Q: What does ML-r2SCAN meta-GGA give for a-SiO₂/a-HfO₂ (oxide layer: 75% B + 25% Mo) (remark: a learned potential made the glass; this method failed a lab check; the HfO2 is largely crystalline)?
A: The Vth shift is -0.20 V.